Surrogate-model predictions

ceria (CeO2) [Fm-3m], Mn occupying one Ce site directly beside the P-on-O substitution
functional: surrogate HSE06
remark: shallow levels aren't counted
(+2/0) level measured from the valence band maximum: 2.27 eV

polar orthorhombic HfO2, Hf atom occupying an O site paired with a vacant Hf site
functional: ML-estimated HSE06
fixed-charge binding energy (q = -4): 2 eV

zinc-blende GaSb [F-43m], Ag_Ga-Ga_Sb complex
functional: ML-predicted HSE06
remark: shallow levels aren't counted
transition level below conduction band (0/-1): 0.57 eV

β-Ga2O3, C_O-Ni_i pair
functional: surrogate HSE06
fixed-charge binding energy (q = -1): 1.14 eV

alpha-Al2O3, Nb on the Al sublattice adjacent to one La atom in place of a host Al atom
functional: ML-estimated HSE06
binding energy of the 0 complex: 0.35 eV

zircon, ZrSiO4, interstitially diffusing Sn [+4]
functional: ML-estimated r2SCAN
energy barrier for diffusion (excluding formation): 1.21 eV

alpha-Ge, N_Ge-Ni_i complex
functional: estimated HSE06
complex binding energy, N_Ge(-1) + Ni_i(0) → N_Ge–Ni_i(-1): 0.79 eV

zinc-blende GaP [F-43m], Y on the Ga sublattice adjacent to a single Li atom replacing Ga
functional: ML-estimated HSE06
remark: shallow levels aren't counted
0/-1 level, VBM-referenced: 0.24 eV

anatase TiO2 [I41/amd], La substituting for Ti beside Fe at a Ti site
functional: surrogate HSE06
binding energy (positive if they attract) (Fe_Ti(-1) + La_Ti(-1) → Fe_Ti–La_Ti(-2)): 0.01 eV

wurtzite AlN [P63mc], first-neighbour pair formed by S occupying one N site and the Fe-on-Al substitution
functional: surrogate HSE06
remark: shallow levels aren't counted
transition level below conduction band (0/-1): 0.03 eV

HfZrO4 [Pc], As on O's site next to Fe on Hf's site, an ordered alloy
functional: ML-HSE06
binding energy (positive if they attract) (As_O(-1) + Fe_Hf(-3) → As_O–Fe_Hf(-4)): 0.2 eV

ZnO [P63mc], Ti migration by the vacancy mechanism, wurtzite, on Zn's site, paired with a vacancy of Zn, charge 0
functional: ML-predicted HSE06
diffusion barrier: 1.52 eV

zinc-blende ZnSe, Si(Zn) diffusing via V(Zn) carrying total charge -2
functional: ML-r2SCAN
migration energy: 1.7 eV

bulk hexagonal BN, nearest-neighbor pair of a cobalt atom at an interstitial site and germanium in place of one boron atom
functional: estimated HSE06
binding energy of the neutral pair: 3.1 eV

rock-salt MgO, Ga substituting for Mg next to a single Se atom replacing O
functional: ML-predicted HSE06
remark: shallow levels aren't counted
transition level above valence band (+2/+1): 0.47 eV

4H-SiC, P_C substitutional defect and Mg occupying one C site side by side
functional: ML-estimated HSE06
remark: shallow levels aren't counted
transition level above valence band (+2/+1): 0.65 eV

silicon, nearest-neighbour pair of an interstitial C atom and interstitial Co
functional: surrogate HSE06
complex binding energy with E_F at mid-gap: 1.04 eV

α-quartz SiO2 [P3221], Y_Si-Zr_Si pair
functional: ML-HSE06
remark: shallow levels aren't counted
0/-1 ionization level above the VBM: 2.43 eV

ZnS [F-43m], Br substituting S and migrating via a S vacancy [+3], zinc-blende
functional: estimated r2SCAN
migration barrier: 1.62 eV

NiSi, H substituting Si and migrating via a Si vacancy, orthorhombic
functional: estimated r2SCAN
long-range migration barrier: 1.02 eV

wurtzite BeO, 1NN complex of a single Be vacancy with the Fe interstitial
functional: ML-HSE06
remark: shallow levels aren't counted
ε(-1/-2) above the valence band maximum: 7.6 eV

bixbyite Y2O3, Nb on the Y sublattice as a nearest neighbour of the N_O substitutional defect
functional: surrogate HSE06
remark: shallow levels aren't counted
transition level above valence band (+4/+3): 1.15 eV

wurtzite GaN, first-neighbour pair formed by Ca at a site normally held by Ga and Cl on the N sublattice
functional: ML-estimated HSE06
equilibrium binding energy at mid-gap: 1.3 eV

ZrO2 [P42/nmc], Zn atom at an interstitial site in the 0 charge state, tetragonal
functional: ML-predicted r2SCAN
migration barrier: 1.28 eV

bulk 2H-MoS2, one In atom in place of a host Mo atom with the Si-on-Mo substitution as its nearest neighbour
functional: ML-predicted HSE06
remark: shallow levels aren't counted
transition level above valence band (-2/-3): 1 eV

bcc Ta, O on the Ta site paired with a Ta vacancy
functional: ML-r2SCAN
activation energy for migration: 1.24 eV

CuAu-type InGaAs2, Ga_In-K_i pair, an ordered alloy
functional: ML-estimated HSE06
neutral complex dissociation energy: 0.04 eV

bixbyite In2O3 [Ia-3], N_O-P_In complex
functional: ML-estimated HSE06
binding energy (positive if they attract) (N_O(+3) + P_In(+2) → N_O–P_In(+5)): 0.14 eV

rhombohedral LaAlO3, Cl_O-Si_La complex
functional: ML-predicted HSE06
remark: shallow levels aren't counted
transition level above valence band (+2/0): 4.46 eV

InGaZnO4 [P2/m], nearest-neighbour pair of Re at a site normally held by Zn and a single Ta atom replacing In, an ordered alloy
functional: ML-estimated HSE06
association energy for Re_Zn(+1) + Ta_In(+2) → Re_Zn–Ta_In(+3): -0.39 eV

cubic CaF2, Si_Ca substitution paired with an extra, interstitial manganese atom
functional: estimated HSE06
remark: shallow levels aren't counted
energy of the +1/0 transition above the valence band top: 6.66 eV

orthorhombic YF3, Ta on interstitial sites in charge state +5
functional: surrogate r2SCAN
migration energy: 2.62 eV